Estimated by a model fitted to DFT

1. Pm-3m BaSnO3(110)/R-3m Ca2PI(0001): ML-estimated r²SCAN+rVV10 W_sep 0.34 J m-2
2. Pm-3n Mo3Ga(111) on Pnnm Zr2Se(010): ML-estimated r²SCAN+rVV10 W_sep 3.81 J m-2
3. Pm-3m FeCo(110)/I4_1/amd ThSiO4(100): ML-estimated r²SCAN+rVV10 (remark: this method failed a lab check: work of separation) W_sep 1.31 J m-2
4. R-3 Mo3Te4(11-20) on Fm-3m ScSe(100): ML-estimated r²SCAN+rVV10 W_sep 0.68 J m-2
5. In(101)/NiSi(111) interface: ML-estimated r²SCAN+rVV10 (remark: this method has passed no lab check, and failed one on pairs that react) W_sep 1.81 J m-2
6. Ir(111)/TiSi-terminated Ti5Si3(10−11) interface: ML-estimated r²SCAN+rVV10 (remark: this method has passed no lab check, and failed one on pairs that react) W_sep 5.17 J m-2
7. Pm-3m ZrIr3(100)/R-3c LaAlO3(01-12): ML-estimated r²SCAN+rVV10 (remark: this method failed a lab check: work of separation) W_sep 1.78 J m-2
8. Fm-3m PtIn2(111) on Pm-3m Fe4N(111): ML-estimated r²SCAN+rVV10 W_sep 2.65 J m-2
9. Pm-3m HfRu(110) on P-4m2 HgCdTe2(112) [zincblende (110)]: ML-estimated r²SCAN+rVV10 (remark: this method failed a lab check: work of separation) W_sep 2.08 J m-2
10. R-3m SmSI(0001)/R-3m Ba3Nb2O8(0001): ML-estimated r²SCAN+rVV10 W_sep 0.25 J m-2
11. Pm-3m LaCd(110) on Cmcm AgCuS(010): ML-estimated r²SCAN+rVV10 (remark: this method failed a lab check: work of separation) W_sep 1.97 J m-2
12. Pnma TiSi(110)/Fm-3m Th(110): ML-estimated r²SCAN+rVV10 W_sep 2.68 J m-2
13. Ru(0001) on Si-ended Ti3SiC2(0001) (312 MAX structure): ML-estimated r²SCAN+rVV10 (remark: this method has passed no lab check, and failed one on pairs that react) W_sep 5.06 J m-2
14. P6_3/mmc InSe(0001)/Fm-3m Rb2O(111): ML-estimated r²SCAN+rVV10 W_sep 0.33 J m-2
15. P6_3/mmc AgAlO2(10-10)/Pnnm OsP2(101): ML-estimated r²SCAN+rVV10 W_sep 1.16 J m-2
16. Cmcm Hf3AlN(010) on I-42d SiO2(101): ML-estimated r²SCAN+rVV10 (remark: this method failed a lab check: work of separation) W_sep 3.05 J m-2